# Learned estimates of DFT results for possibly hypothetical materials

When Zn-Si-Ta-O glass (cation ratio Zn:Si:Ta = 55:35:10) is calculated with ML-r²SCAN with HSE06's shift (remark: a learned potential made the glass; this method failed a lab check), the predicted Tauc gap is 4.28 eV.

When Hf-Ta-Ti-O glass (cation ratio Hf:Ta:Ti = 64:24:12) is calculated with ML-r²SCAN with HSE06's shift (remark: a learned potential made the glass; this method failed a lab check), the predicted Tauc gap is 4.47 eV.

When Hf₂₉.₁Mg₁₀.₈O₄₂.₇N₁₇.₅ glass is calculated with ML-r²SCAN with HSE06's shift (remark: a learned potential made the glass; this method failed a lab check), the predicted Tauc gap is 3.79 eV.

We ran ML-r²SCAN with HSE06's shift on amorphous Y77Al17La6 oxide (remark: a learned potential made the glass; this method failed a lab check) and found that its predicted Tauc gap is 5.38 eV.

We ran ML-r²SCAN with HSE06's shift on tin-antimony-selenium-sulfur glass (18 at.% Sn, 26 at.% Sb, 41 at.% Se and 15 at.% S) (remark: a learned potential made the glass; this method failed a lab check) and found that its predicted Tauc gap is 1.03 eV.

We ran ML-r²SCAN with HSE06's shift on amorphous B36S34Zn15Al15 oxide (remark: a learned potential made the glass; this method failed a lab check) and found that its predicted Tauc gap is 6.45 eV.

We ran ML-r²SCAN with HSE06's shift on amorphous Si87Rh13 oxide (remark: a learned potential made the glass; this method failed a lab check) and found that its predicted Tauc gap is 5.08 eV.

We ran ML-r²SCAN with HSE06's shift on gallium-arsenic-selenium glass (23 at.% Ga, 23 at.% As and 54 at.% Se) (remark: a learned potential made the glass; this method failed a lab check) and found that its predicted Tauc gap is 1.52 eV.